TbNi2Al3 intermetallic (P6/mmm), (20-21) face by ML-r²SCAN -> surface energy γ 1.75 J/m²
bcc elemental chromium, isolated Al impurity by ML-r²SCAN -> solution energy relative to the elemental solute -0.40 eV
TiAl(101) coating on B-terminated W2B(001) (CuAl2 structure) by ML-r2SCAN+rVV10 (remark: this method failed a lab check) -> separation work 4.41 J/m²
4H-SiC(000-1)/RuSb interface by ML-r2SCAN with HSE06 band edges (remark: this method failed a lab check) -> electron Schottky barrier 1.50 eV
nickel vanadium germanide (NiVGe3) (P6_3/mmc) by ML-r²SCAN (remark: without LO-TO splitting) -> highest Γ-point phonon frequency 316 1/cm
Cd3WN4 (P-1), (100) surface by ML-r²SCAN -> IP 5.02 eV
Na5Nb(CN)8 (I-4) by ML-HSE06 -> ε_inf 2.73
BiGaO3/CaSn0.5Ge0.5O3 on KTa0.5Nb0.5O3(001) by an ML model of a dielectric-dependent hybrid + spin-orbit coupling (remark: this method failed a lab check) -> electron barrier from the first layer into the second layer -0.23 eV
Pb4AlSb3O13 (R3m) by ML-HSE06 -> ε_inf 4.80
Ti3Sr on amorphous HfO2 with 2 O/nm² between them by ML-r²SCAN (remark: a learned potential made the glass; this method failed a lab check) -> effective gate work function φm,eff 3.29 eV
Ge(111)/BaSi interface by ML-r2SCAN with HSE06 band edges (remark: this method failed a lab check) -> electron Schottky barrier 0.62 eV
film of MoSi2(001) (I4/mmm) on CuScO2(11-20) (P6_3/mmc), fit 2 by ML-r2SCAN+rVV10 with HSE06 band edges (remark: this method failed a lab check) -> electron Schottky barrier 1.51 eV
NiS2O5 (Pbcn), vacant oxygen site (Va_O) by ML-DD-RSH-CAM (remark: further charges may be stable) -> (0/1+) donor level above the valence band 2.77 eV
manganese aluminum silicide (MnAlSi) (I4mm) by ML-r²SCAN -> κL (avg., isotopically pure, 300 K, r2SCAN-BTE) 36 W/(m K)
Cs2Co3CrF12 (R-3m) by ML-r2SCAN+U -> formation energy -2.69 eV/atom
P63/mmc NbSe2(0001) on F-43m GaN(100), fit 2 by ML-r2SCAN+rVV10 with HSE06 band edges (remark: this method failed a lab check) -> electron Schottky barrier 0.96 eV
amorphous Ca0.61Si0.27Al0.12O1.33 by ML-r²SCAN (remark: a learned potential made the glass) -> energy of formation per atom -3.21 eV/atom
AlP(110) (F-43m) with a LaTaO4(001) (P2_1/c) overlayer by ML-r2SCAN+rVV10 (remark: this method failed a lab check) -> ideal work of separation (W_sep) 1.34 J/m²
strontium magnesium germanide (SrMg2Ge2) (P4/nmm) by ML-r²SCAN -> predicted electronic band gap 0.00 eV
Ti6PdAu intermetallic (Pm-3) by ML-r²SCAN -> formation energy -0.34 eV/atom
thallium lutetium tungsten oxide (TlLuW2O8) (C2/c), (1 1 0) face, from the bulk band edges by ML-r²SCAN -> IP 7.18 eV
indium iron silver selenide (In2Fe7Ag21Se24) (C2) by ML-r²SCAN -> average electron effective mass 3.9 m0
Cs3NpO2Cl4 (C2/c) by ML-r2SCAN+rVV10 -> average electron effective mass 21.3 m0
ZnSeTe (43.75% Te)–Zn0.1875Cd0.8125Se0.5625Te0.4375 heterointerface, pseudomorphic on GaAs(001) by ML-HSE06 + spin-orbit coupling (remark: this method failed a lab check) -> electron barrier from the first layer into the second layer -0.73 eV
magnesium gallium hydride (MgGa2H8) (P-3m1), (01-12) face by ML-r2SCAN+rVV10 -> IP 7.43 eV
titanium iron silicide (TiFeSi) (Pnma), (0 0 1) face by ML-r²SCAN -> surface energy γ 2.68 J/m²
Pm-3m ThTe(110) on I4122 CdAs2(110) by ML-r2SCAN+rVV10 with HSE06 band edges (remark: this method failed a lab check) -> electron Schottky barrier 0.03 eV
rubidium manganese chromium sulfide (Rb2MnCrS4) (Fddd) by ML-HSE06 -> predicted electronic band gap 1.55 eV
film of MnPt(110) (P4/mmm) on SiO2(01-11) (P3_221) by ML-r2SCAN+rVV10 with HSE06 band edges (remark: this method failed a lab check) -> electron Schottky barrier 3.79 eV
vanadium telluride (V2Te3) (C2/m), tellurium vacancy (Va_Te) diffusion, path: the easiest by ML-r2SCAN+rVV10 on a learned potential's paths -> activation energy for migration 1.03 eV
Y2ZrNi9 (R-3m), (01-12) surface by ML-r²SCAN -> work function φ 3.88 eV
1L-BiOCl/VN(100) interface by ML-r2SCAN+rVV10 with HSE06 band edges (remark: this method failed a lab check) -> electron Schottky barrier -0.39 eV